Compound & Space group & Functional & Interband ε$_2$ at 5 eV \\
\hline
Si6AgMo8Ir2 & R-3m & ML-r²SCAN & 12.2 \\
LaNi$_2$O$_3$ & P2$_1$/m, #11 & ML-r²SCAN & 3.15 \\
Mg$_4$PdZn & I422, #97 & ML-r²SCAN & 2.32 \\
IrPtS$_4$Tb & Imma, #74 & ML-r²SCAN & 7.04 \\
CaIn$_2$Pt$_3$ & P6/mmm, #191 & ML-r²SCAN & 5.56 \\
Co$_2$FeSi$_9$Ta$_2$ & I4mm, #107 & ML-r²SCAN & 18.4 \\
Co$_2$MgTi & P4/mmm, #123 & ML-r²SCAN & 8.7 \\
Ir$_5$Pd$_6$Sc & Immm, #71 & ML-r²SCAN & 5.89 \\
LaPd4Mg6 & P-6m2 & ML-r²SCAN & 3.72 \\
NSb$_2$Zn$_4$ & I4/mmm, #139 & ML-r²SCAN & 10.8 \\
GeN$_2$Zr$_8$ & C2/m, #12 & ML-r²SCAN & 8.6 \\
In$_2$MgSn & P4/mmm, #123 & ML-r²SCAN & 1.39 \\